{"compound": "K3PO4", "space_group": "P42/n, no. 86", "system": "O_i center, in the growth limit that most favours this defect", "method": "ML-r2SCAN with HSE06 band edges", "remark": "further charges may be stable", "formation energy with Fermi level in mid gap [eV]": 2.07}